At the ML-HSE06 on a learned potential's paths level, lead hopping between interstitial positions in O4Pb3Zr4 (Pm-3n) (ion charge: 2, path: the easiest) shows a diffusion energy barrier of 0.40 eV.

According to ML-r²SCAN on a learned potential's paths, copper hopping between interstitial positions in Al4CuGeS8 (F-43m) (path: the easiest) has a diffusion energy barrier of 0.21 eV.

At the ML-HSE06 on a learned potential's paths level, barium vacancy hopping in effenbergerite (BaCuO10Si4) (ion charge: 2, path: the easiest) shows a diffusion energy barrier of 2.31 eV.

According to ML-r²SCAN+rVV10 on a learned potential's paths, calcium vacancy hopping in Ca5Sb6Sn2 (Pbam) (ion charge: 2, path: the easiest) has a diffusion energy barrier of 0.63 eV.

At the ML-r²SCAN on a learned potential's paths level, oxygen vacancy hopping in CrNbO4 (C2/m) (ion charge: -2, path: the easiest) shows a diffusion energy barrier of 0.90 eV.

At the ML-HSE06 on a learned potential's paths level, radium vacancy hopping in O7Ra2Sb2 (Cmc21) (ion charge: 2, path: the easiest) shows a diffusion energy barrier of 1.62 eV.

At the ML-HSE06 on a learned potential's paths level, hafnium vacancy hopping in Hf3O8Te (P21/c) (ion charge: 3, path: the easiest) shows a diffusion energy barrier of 2.77 eV.

According to ML-HSE06 on a learned potential's paths, sodium vacancy hopping in BiNaRbTl (R3m) (ion charge: 3, path: the easiest) has a diffusion energy barrier of 0.41 eV.

According to ML-HSE06 on a learned potential's paths, Gd migration by the vacancy mechanism in GdMn2InPO8 (Imm2) (charge: 3, path: the easiest) has a diffusion energy barrier of 2.82 eV.

At the ML-HSE06 on a learned potential's paths level, tellurium vacancy hopping in NiO6Sr2Te (P-1) (ion charge: 2, path: the easiest) shows a diffusion energy barrier of 2.47 eV.

At the ML-r²SCAN+rVV10 on a learned potential's paths level, silver vacancy hopping in AgKTe (P4/nmm) (ion charge: 1, path: the easiest) shows a diffusion energy barrier of 0.38 eV.

According to ML-r²SCAN on a learned potential's paths, O migration by the vacancy mechanism in AlMoO4 (C2/m) (charge: -2, path: the easiest) has a diffusion energy barrier of 0.97 eV.